Note: every value here is a machine-learned estimate of the named method's result; none was calculated or measured. Some random noise has been added.

The ML-estimated r2SCAN segregation energy (best interface site versus semiconductor bulk, negative values favour pile-up) for an extra W atom between lattice sites at the interface that Si(001) forms with amorphous Ta0.7La0.3O2.2 (remark: an idealized interface; a learned potential made the glass) is 0.53 eV.
At the ML-estimated r2SCAN level, the interface segregation energy (lowest-energy interface site minus semiconductor bulk site) for interstitial H at the boundary between Si(110) and a film of WGe2 (remark: an idealized interface) is about -1.2 eV.
We consider Mn5Ge3 (Mn5Si3 type) on SiGe(110) with an interstitial Ti atom at the interface (remark: an idealized interface), for which the ML-estimated r2SCAN dopant segregation energy is -2.3 eV.
ML-estimated r2SCAN puts the segregation energy (best interface site versus semiconductor bulk, negative values favour pile-up) for N on a host lattice site at the interface of Ge(001) with an overlayer of ScGe (remark: an idealized interface) at -3.3 eV.
According to ML-estimated r2SCAN, the segregation energy (minimum dopant energy over interface sites minus its energy within the semiconductor) for a single Ni interstitial at the buried interface of WSi2 (MoSi2 type)-covered SiGe(001) (remark: an idealized interface) equals about -1.8 eV.
What does ML-estimated r2SCAN give for the dopant segregation energy (positive if the dopant prefers the semiconductor interior to every interface site) of one S atom in place of a host Si atom in the interfacial region of Mg/Si(110) (remark: an idealized interface)? -2.1 eV.
Within the ML-estimated r2SCAN approximation, the segregation energy (final minus initial energy as the dopant leaves the semiconductor interior for the best interface site) for an extra Ag atom between lattice sites at the buried interface of YPb3-covered Ge(001) (remark: an idealized interface) takes the value -2.10 eV.
With ML-estimated r2SCAN, the best-site segregation energy for an extra Ag atom between lattice sites in the interfacial region of ZrGe/Si(001) (remark: an idealized interface) is -3.52 eV.
With ML-estimated r2SCAN, the segregation energy (final minus initial energy as the dopant leaves the semiconductor interior for the best interface site) for a single vanadium interstitial at the plane of contact between Ti3Pt5 and Si(111) (remark: an idealized interface) is about -2.0 eV.
The segregation energy (best interface site versus semiconductor bulk, negative values favour pile-up) for an extra Hf atom between lattice sites at the buried interface of Gd-covered SiGe(110) (remark: an idealized interface), according to ML-estimated r2SCAN, is -3.55 eV.
ML-estimated r2SCAN puts the energy of segregation (dopant at the optimal interface site minus dopant in the semiconductor) for a substitutional Sb atom where Y5Ge3 meets Si(111) (remark: an idealized interface) at -1.3 eV.
What does ML-estimated r2SCAN give for the segregation energy (energy change on moving the dopant from inside the semiconductor to its most stable interface site) of the Si_Ge substitutional defect at the boundary between Ge(001) and a film of Mo8P5 (relaxed from COD 1527600) (remark: an idealized interface)? 0.1 eV.
This section concerns Mg at a site normally held by Ge at the buried interface of Er3Si5 (AlB2 type with ordered vacancies)-covered Ge(110) (remark: an idealized interface), whose bulk-to-interface segregation energy in ML-estimated r2SCAN is -1.9 eV.
